Surrogate-model predictions

crystal, method, work of separation [J/m²]
TbAs(100) (Fm-3m)/CrB(111) (Cmcm) interface, estimated r2SCAN+rVV10, 2